Surrogate-model predictions

{"formula": "Pt(111)/Zr₂Si(101) interface", "xc": "ML-estimated r2SCAN+rVV10", "work per unit area to separate the interface into two free surfaces [J/m2]": 5.25}
{"formula": "ScPt₃(100)/Rb₂CaH₄(001) interface", "xc": "ML-estimated r2SCAN+rVV10", "remark": "this method failed a lab check: work of separation", "work per unit area to separate the interface into two free surfaces [J/m2]": 1.17}